Machine-learning estimates, not calculations

When the bcc Na(111)/loellingite FeAs₂(001) interface is calculated with estimated r2SCAN+rVV10 (remark: this method failed a lab check: work of separation), the work of separation is 1.45 J/m².

When the cubic Pd₁₃Te₃(100)/tetragonal TiAl(001) interface is calculated with estimated r2SCAN+rVV10, the work of separation is 4.71 J/m².

When Au(001)/Ti-ended CaTiO₃(010) is calculated with estimated r2SCAN+rVV10 (remark: this method failed a lab check: a work of adhesion's change between two substrates), the work of separation is 0.86 J/m².

We ran estimated r2SCAN+rVV10 on the hexagonal WC(112̄0)/cubic LuMg(100) interface and found that its work of separation is 3.73 J/m².

We ran estimated r2SCAN+rVV10 on the cubic SiGe(110)/tetragonal Pb₂ZrTiO₆(110) [perovskite (100)] interface and found that its work of separation is 1.14 J/m².

We ran estimated r2SCAN+rVV10 on the rhombohedral Bi₂Te₃(0001)/trigonal MgCl₂(0001) interface and found that its work of separation is 0.18 J/m².

When the cubic LaCd(111)/cubic TiIr₃(111) interface is calculated with estimated r2SCAN+rVV10, the work of separation is 3.42 J/m².

We ran estimated r2SCAN+rVV10 on P63/mmc Ti2GaN(0001) on Pn-3m SiC2N4(111) (remark: this method failed a lab check: work of separation) and found that its work of separation is 2.31 J/m².

When the orthorhombic PtSi(100)/cubic YSb(100) interface is calculated with estimated r2SCAN+rVV10, the work of separation is 1.54 J/m².

When the trigonal Sc₂C(011̄1)/fcc Ag(111) interface is calculated with estimated r2SCAN+rVV10, the work of separation is 1.91 J/m².

When the orthorhombic Hf₃AlN(010)/tetragonal TaAs(001) interface is calculated with estimated r2SCAN+rVV10, the work of separation is 4.72 J/m².

When AgMg(110)/TaN-ended Ta₂N(101̄1) is calculated with estimated r2SCAN+rVV10 (remark: this method has passed no lab check, and failed one on pairs that react), the work of separation is 2.01 J/m².

When the orthorhombic NbB(010)/rhombohedral RbDyO₂(101̄4) interface is calculated with estimated r2SCAN+rVV10 (remark: this method failed a lab check: work of separation), the work of separation is 1.78 J/m².

When the fcc Pd(100)/tetragonal Cu₂HgSiTe₄(001) interface is calculated with estimated r2SCAN+rVV10 (remark: this method failed a lab check: work of separation), the work of separation is 2.27 J/m².

We ran estimated r2SCAN+rVV10 on the tetragonal TiAl(110)/monoclinic MoO₂(010) interface and found that its work of separation is 2.91 J/m².

When the kagome CoSn(202̄1)/hexagonal Cr₂AlC(0001) interface is calculated with estimated r2SCAN+rVV10, the work of separation is 3.96 J/m².

We ran estimated r2SCAN+rVV10 on the tetragonal MnAl(001)/fcc Pt(111) interface and found that its work of separation is 5.14 J/m².

When the α-V₂C(010)/tetragonal Mo₅Si₃(110) interface is calculated with estimated r2SCAN+rVV10, the work of separation is 4.99 J/m².

When the α-Ga(001)/tetragonal Cu₂S(100) interface is calculated with estimated r2SCAN+rVV10 (remark: this method failed a lab check: work of separation), the work of separation is 0.9 J/m².

When the cubic FeSi(110)/cubic CaTe(100) interface is calculated with estimated r2SCAN+rVV10, the work of separation is 0.85 J/m².

When the TaN(101̄0) [P6̄2m]/TiO₂(101) [I4₁/amd] interface is calculated with estimated r2SCAN+rVV10 (remark: this method failed a lab check: work of separation), the work of separation is 2.78 J/m².

We ran estimated r2SCAN+rVV10 on Pnnm CuSe2(010) on P63/m Ti3Se4(10-10) and found that its work of separation is 1.42 J/m².

When the fcc Cu(100)/β-W(111) interface is calculated with estimated r2SCAN+rVV10, the work of separation is 4.3 J/m².

We ran estimated r2SCAN+rVV10 on the tetragonal Ba₂CaWO₆(110)/rock-salt MgO(100) interface and found that its work of separation is 1.75 J/m².